Formula  Space group  Method  Absorption of a small sphere in water (700 to 1350 nm) [μm²/μm³]
AgTi2Te4  Fd-3m  ML-r2SCAN meta-GGA  7.03
In1 La2 Sr2  Cmmm  ML-r2SCAN meta-GGA  6.07
Hg2 Na2 Pa3 W1  P-3m1  ML-r2SCAN meta-GGA  4.28
BaZr10In2Ni2  P-4m2  ML-r2SCAN meta-GGA  4.59
Ag8 Au1 O2  C2/m  ML-r2SCAN meta-GGA  6.46
In3 Mn2  Immm  ML-r2SCAN meta-GGA  3.95
B6 Ba2 Ir9  P6/mmm  ML-r2SCAN meta-GGA  7.07
Au2 La3 Si2  C2/m  ML-r2SCAN meta-GGA  6.54